Estimates, from a fitted model

# ML-estimated Debye temperature θ_D [kelvin]; ML-estimated melting temperature [K]
Zn2Si, 410 990
CsPCO (Pnma), 150 690
CeGe2Mo2C, 350 1900
ErYbSi, 240 1800
rhodium dinitride, 690 1500
Se2Sn2Ni3, 250 1000
KH4C4IO5, 230 510
As0.56Mo0.44 (Im-3m), 390 1700
AsCoLa, 270 1700
Al0.94Rh1.06, 480 2300
Tc0.15Xe0.85, 86 310
Ni2V3Ta, 370 1700
NbLaAsO (P4/nmm), 300 2000
Zr5.8905Si0.0595Cr0.85Se2.2, 310 2000
SmMo2Si2Ru, 380 2000
pyrochlore yttrium zirconate, 580 2500